Crystal  Space group  Case  Functional  Result
FeO2Sr  #166  Sr–Fe antisite pair, charge: 0  ML-DFT (r2SCAN)  energy to exchange two nearby atoms 2.35 eV
NaGeB6  Cmcm  (151) surface  ML-DFT (r2SCAN)  surface energy 2.05 J/m2